Estimates for ideal, clean interfaces

With estimated r²SCAN+rVV10, we obtain for the Pm-3m SrTl(100)/Pnma BiCuS2(001) interface (remark: this method failed a lab check: work of separation) an interface separation energy of 2.27 J/m².
With estimated r²SCAN+rVV10, we obtain for Fm-3m ZrN(100) on Pm-3m PdCu3(100) an interface separation energy of 2.54 J/m².